Read every value below as a machine-learned estimate of what the stated method would give, not as a calculation or measurement. Some random noise has been added.

For the 1NN complex of Cr at an interstitial site with substitutional Mg on the La site in rhombohedral LaAlO3, we find the estimated HSE06 pair stabilization energy (energy saved by combining two neutral defects into a neutral complex) to be 6.2 eV.
The estimated HSE06 functional places the defect binding energy (pair and separate parts all uncharged, positive means bound) for the first-neighbour pair formed by the Ti interstitial and one Ge atom in place of a host Al atom in wurtzite AlN at 0.4 eV.
Going by estimated HSE06, the pair binding energy (neutral charge states, negative if unbound) for a defect pair in rutile TiO2 with a single Re atom replacing Ti next to the C_i defect should be 0.3 eV.
Checked the estimated HSE06 neutral-interstitial binding energy for the vacancy-dopant cluster GaV in Si (Fd-3m) after capturing the N_i defect and got 4.4 eV.
[estimated HSE06] The pair stabilization energy (energy saved by combining two neutral defects into a neutral complex) for the first-neighbour pair formed by a single Hf interstitial and O on a host lattice site in Si (Fd-3m) is 2.5 eV.
For reference, the estimated HSE06 defect-pair binding energy (all species neutral, positive for attraction) for one Pd atom in an interstitial position paired with Nb substituting for Ge at nearest-neighbour distance in germanium is 0.81 eV.
At the estimated HSE06 level, the binding energy (energy released when two neutral defects form a neutral pair) for the defect formed when the V_O defect captures Ta at an interstitial site in InGaZnO4 (P2/m) is about 1.6 eV.
Density functional theory with estimated HSE06 puts the defect binding energy (pair and separate parts all uncharged, positive means bound) for a defect pair in SiGe, ordered as zinc blende (the real alloy is random) with the Cr_i defect next to one In atom in place of a host Si atom at about 0.79 eV.
[estimated r2SCAN+rVV10] The relaxed separation work (lower of the values for leaving the impurity on the film or on the substrate) for an interface holding 7.2 atoms of N per square nanometre between Mo(110) and NbB(010) (CrB structure) (remark: this method has passed no lab check, and failed one on pairs that react) is about 3.9 J/m2.
If estimated HSE06 is used for the Na_i defect and an extra H atom between lattice sites in adjacent positions in the tetragonal SrTiO3 lattice, the resulting neutral binding energy (referenced to the two isolated neutral defects, positive if pairing is favoured) is 0.7 eV.
The predicted attachment energy (one extra neutral interstitial joining a neutral cluster, positive if bound) for an extra Mo atom between lattice sites bound to a single Be3V defect in germanium, using estimated HSE06, is 2.1 eV.
Modelling HfO2 (P21/c) with the O_i defect sitting right next to the Hf_i defect (remark: all defects neutral) with estimated HSE06, one finds that the defect-defect binding energy is 5.1 eV.
Estimated r2SCAN puts the work of adhesion (energy per area to part the interface into relaxed surfaces, leaving the impurity where the energy is lower) for the In(101)/tetragonal zirconia-type ZrO2(001) stack with H at an areal density of 10.6 nm^-2 between the layers (remark: not checked against measurements) at 0.1 J/m2.
For a system consisting of Ru(0001) in contact with γ-LiAlO2-type LiAlO2(100) across an interface containing 4.2e14 F atoms per square centimetre (remark: this method failed a lab check: a work of adhesion's change between two substrates), the estimated r2SCAN+rVV10 relaxed separation energy per unit area is 0.8 J/m2.
Estimated pairwise binding energy for the first-neighbour pair formed by Na at a site normally held by W and Na at a site normally held by W in monolayer WSe2 (remark: all defects neutral) (estimated HSE06): 0.6 eV.
Estimated r2SCAN+rVV10 impurity-modified work of separation for Co-ended CoSi(111) (FeSi structure) covered first with a sheet density of 1.3e15 N atoms per cm² and then with Cu3Au(111) (remark: this method has passed no lab check, and failed one on pairs that react): 1.4 J/m2.
